{"compound": "MgNiZrO4", "space_group": "Aea2, no. 41", "method": "ML-r2SCAN with spin–orbit coupling", "r2SCAN+SOC band gap [eV]": 2.7}
{"compound": "Ba2HfTe4", "space_group": "P2_1/m, no. 11", "method": "ML-r2SCAN with spin–orbit coupling", "r2SCAN+SOC band gap [eV]": 1.7}
{"compound": "K2BaGd2O5", "space_group": "R3m, no. 160", "method": "ML-r2SCAN with spin–orbit coupling", "r2SCAN+SOC band gap [eV]": 3.4}
{"compound": "CsLaSnS4", "space_group": "P2_1/m, no. 11", "method": "ML-r2SCAN with spin–orbit coupling", "r2SCAN+SOC band gap [eV]": 2.6}